Within ML-r²SCAN+rVV10, La8Bi3CeTe4 (R-3m) is found to have a plasma energy ħω_p of 2.9 eV.

glassy Se-Ti-Si (21 at.% Ti and 16 at.% Si, balance Se) was studied in ML-r²SCAN+rVV10 (remark: a learned potential made the glass), where its ρ equals 3.8 g cm⁻³.